formula & space group & theory & wavelength (dip in reflectance) [nm] \\
\hline
Hf4Ru5Pt & P4/mmm & ML-r2SCAN meta-GGA & 505 \\